Task: estimate the ML-DFT-PBEsol result for NiNGe in P4/nmm.
Answer: phonon-limited resistivity at 300 K 22.6 μΩ cm

Task: estimate the ML-DFT (r2SCAN) result for orthorhombic CsTa2O5F in Pna2_1.
Answer: hole mass 5.0 m_e

Q: What does ML-r2SCAN+rVV10 give for non-crystalline Hf19.5B13.1Si2.8O64.5 (remark: a learned potential made the glass)?
A: The formation energy is -3.26 eV/atom.

Task: estimate the ML-r2SCAN+rVV10 with HSE06 band edges result for a cubic Ag (110)/rhombohedral NaInSe2 (11-20) stack (remark: this method failed a lab check).
Answer: electron barrier 0.17 eV

Q: What does ML-r2SCAN+rVV10 give for amorphous Si56N44 at 2.488 g/cm³ (remark: a learned potential made the glass)?
A: The Young's modulus is 170 GPa.

Q: What does ML-DFT (r2SCAN) give for a (10-10)-oriented surface of hexagonal Li3FeHf2O7 in P6_3?
A: The ionization energy is 5.13 eV.

Task: estimate the ML-r2SCAN+rVV10 result for amorphous Al87Hf8Fe5 oxynitride with 52% N (remark: a learned potential made the glass).
Answer: density 3.96 g/cm³

Task: estimate the ML-hybrid DFT (HSE06) result for trigonal Ca2(OH)2ICl in P3m1.
Answer: estimated band gap 4.28 eV

Task: estimate the ML-r2SCAN+rVV10 result for the neutral selenium vacancy in monoclinic hafnium triselenide in P2_1/m (Se-rich limit).
Answer: defect formation energy 0.47 eV

Task: estimate the ML-hybrid DFT (HSE06) result for non-crystalline Si–La–O–N (28.9 at.% Si, 7.7 at.% La, 51.3 at.% O and 12 at.% N) (remark: a learned potential made the glass).
Answer: estimated gap with tail states 4.70 eV

Task: estimate the ML-DFT (r2SCAN) result for largely disordered ZnZr on amorphous HfSiO4 with 2 O/nm² between them (remark: a learned potential made the glass).
Answer: unrelaxed work of separation 2.59 J/m²

Task: estimate the ML-r2SCAN+rVV10 result for bilayer PbLa2Se4 (remark: this method failed a lab check).
Answer: work of separation 0.317 J/m²